Estimates, from a fitted model

compound | ML-estimated lattice thermal conductivity [W/mK]
Ca3GaSb3, 1.29
CuNbSeO, 2.41
Zn5Ge2As6, 4.48
Rb12Ca6Be3P10, 1.15
FeMgTe2, 2.20
SiAsTe3, 0.97
Sc0.06La0.94CuSn, 3.35
RuAs3, 10.8